These calculated values have been blurred a little, so none is exact

Compound & Symmetry & Case & Theory & Remark & Result \\
\hline
alpha-stannous oxide & - & pair made of a missing tin atom and an indium-on-tin substitution & approximate hybrid DFT (HSE06) & - & pairing energy (positive if bound) for (In_Sn-v_Sn)⁻³ from In_Sn⁻¹ + v_Sn⁻² -0.53 eV \\
α-quartz silicon dioxide & - & pair made of an oxygen interstitial and a carbon-on-silicon substitution & approximate hybrid DFT (HSE06) & - & pairing energy (positive if bound) for neutral defects 1.43 eV \\
bixbyite yttrium(III) oxide & - & pair made of a hafnium-on-yttrium substitution and a germanium-on-yttrium substitution & approximate hybrid DFT (HSE06) & some electrons of Ge_Y(-2) may be the host's own & pairing energy (positive if bound) for (Ge_Y-Hf_Y)⁻¹ from Ge_Y⁻² + Hf_Y⁺¹ 1.24 eV \\
diamond cubic Si & Fd-3m & C on Si's site next to interstitial N & approximate hybrid DFT (HSE06) & - & pairing energy (positive if bound) for neutral defects 0.92 eV \\